Rough figures, taken from calculations and perturbed at random.

Result for Ar migration by the interstitial mechanism in LiTaO3 (R3c, rhombohedral, charge 0), approximate r2SCAN level, 3D migration barrier: about 2.21 eV.
The approximate r2SCAN (VASP, relaxed) data give the E_seg (bulk → site) for the In-for-Ge substitution at plane 4, site 3 (3 Ge + 1 Si coordination) in a-Ti0.50(Si,Ge)0.50-on-Si0.5Ge0.5 contact sample 3 as 0.0 eV.
We consider the boron–potassium complex (B_Si–K_i) in α-quartz SiO2 (P3221) (remark: the host may rearrange around B_Si–K_i(-2); some electrons of B_Si–K_i(-2) may be the host's own), for which the approximate HSE06 (2-/0) CTL below the CBM is about -0.07 eV.
Evaluating the impurity segregation energy (interface minus bulk In0.5Ga0.5P) for substitutional Sc on the Ga or In site at the In0.5Ga0.5P/GaAs(001) heterointerface (areal density 0.78 × 10¹⁴ cm⁻²) with approximate r2SCAN gives about 0.1 eV.
The approximate r2SCAN with HSE06 band edges Schottky barrier height for holes for the TiGa3/Si(110) interface (remark: this method failed its lab check) is about 0.54 eV.
For the binding energy of the complex (neutral defects, > 0 is attractive) of the aluminum–titanium complex (Al_Hf–Ti_Hf) in ferroelectric orthorhombic HfO2, approximate HSE06 yields about 0.26 eV.
Result for In0.625Al0.375As0.875P0.125/In0.875Al0.125As0.0625P0.9375 on InP(001), approximate HSE06+SOC level, CBM of In0.875Al0.125As0.0625P0.9375 relative to In0.625Al0.375As0.875P0.125: about -0.1 eV.
Approximate r2SCAN (Ansatz, on VASP's structure, smearing ev: 0.3) puts the change in n-type Schottky barrier height for substitutional C on Si site 12 (8 Ti and 1 Si neighbors) in the film of the amorphous Ti0.50Si0.50/Si contact (sample 18) at 0.04 eV.
Evaluating the VBM of Ca(OH)2 relative to AlOCl for AlOCl on Ca(OH)2 (remark: this method failed a lab check: barrier for holes) with approximate r2SCAN+rVV10 with HSE06 band edges gives 2.81 eV.
The approximate HSE06 value of the partitioning energy (bulk Si0.75Ge0.25 minus bulk Si) for In in place of Ge or Si at the interface of Si0.75Ge0.25 on Si(001) (1.69×10¹⁴ per cm²) (remark: the alloy is an ordered stand-in) is -0.15 eV.
For the max. ETS over solute jumps for vacancy-mediated calcium diffusion on the lanthanum sublattice in hexagonal La2O3 (charge state -4) (remark: The guest and the vacancy have formal charges of one sign, so they may repel, and be kept together only by the definition), the approximate HSE06 value is about 1.7 eV.
Here the unrelaxed work of separation for a BiNi/a-HfO2 gate stack (remark: a learned potential made the glass) is given by approximate r2SCAN as 0.06 J m-2.
